Q: What does ML-r²SCAN give for TaPd2 on InAlAs2(110)?
A: The specific interface energy γ_i is 0.60 J m⁻².

Task: estimate the ML-r²SCAN result for IrSi/AlGaSb₂(110).
Answer: specific interface energy γ_i 0.87 J m⁻²

Task: estimate the ML-r²SCAN result for Pd₅B₂/β-Ga₂O₃(001).
Answer: specific interface energy γ_i 1.29 J m⁻²

Q: What does ML-r²SCAN give for Y₅Si₃/ZnTe(001)?
A: The specific interface energy γ_i is -0.66 J m⁻².

Task: estimate the ML-r²SCAN result for HfIr₃/CdSe(101̄0).
Answer: specific interface energy γ_i 0.90 J m⁻²

Task: estimate the ML-r²SCAN result for NbAl₃/AlN(101̄0).
Answer: specific interface energy γ_i 2.34 J m⁻²

Task: estimate the ML-r²SCAN result for Pt3Si on β-Ga2O3(-201).
Answer: specific interface energy γ_i 0.96 J m⁻²

Task: estimate the ML-r²SCAN result for La₄Rh₃/BP(001).
Answer: specific interface energy γ_i -0.23 J m⁻²

Task: estimate the ML-r²SCAN result for VPd₃/ZnO(0001).
Answer: specific interface energy γ_i 0.77 J m⁻²

Q: What does ML-r²SCAN give for Hf2Ga3 on InAlAs2(110)?
A: The specific interface energy γ_i is 0.84 J m⁻².

Q: What does ML-r²SCAN give for VB on CdSe(0001)?
A: The specific interface energy γ_i is 1.83 J m⁻².

Q: What does ML-r²SCAN give for Ti3AlC2 on 3C-SiC(001)?
A: The specific interface energy γ_i is -0.11 J m⁻².

Q: What does ML-r²SCAN give for CaSi/BAs(001)?
A: The specific interface energy γ_i is -0.25 J m⁻².

Q: What does ML-r²SCAN give for Ta2B on CdSe(0001)?
A: The specific interface energy γ_i is 1.00 J m⁻².

Task: estimate the ML-r²SCAN result for ZrCr₂/InAlP₂(001).
Answer: specific interface energy γ_i -0.45 J m⁻²

Task: estimate the ML-r²SCAN result for Ru₂P/CdTe(001).
Answer: specific interface energy γ_i 1.00 J m⁻²

Task: estimate the ML-r²SCAN result for Lu₃Si₅/Ga₂AsSb(110).
Answer: specific interface energy γ_i 0.15 J m⁻²

Q: What does ML-r²SCAN give for LaCu₂/Ga₂AsSb(001)?
A: The specific interface energy γ_i is -1.27 J m⁻².

Task: estimate the ML-r²SCAN result for ZrSi/ZnO(0001̄).
Answer: specific interface energy γ_i -2.31 J m⁻²

Q: What does ML-r²SCAN give for Ni₄B₃/Si(100), with P segregated at the interface?
A: The specific interface energy γ_i is 0.72 J m⁻².

Q: What does ML-r²SCAN give for PdH/AlGaN₂(101̄0)?
A: The specific interface energy γ_i is 0.97 J m⁻².

Task: estimate the ML-r²SCAN result for VPt₃/Ga₂AsP(110).
Answer: specific interface energy γ_i 0.45 J m⁻²

Task: estimate the ML-r²SCAN result for YPt₂/AlGaAs₂(001).
Answer: specific interface energy γ_i 0.37 J m⁻²

Task: estimate the ML-r²SCAN result for ScNiGa₂/GaAs(100).
Answer: specific interface energy γ_i 0.49 J m⁻²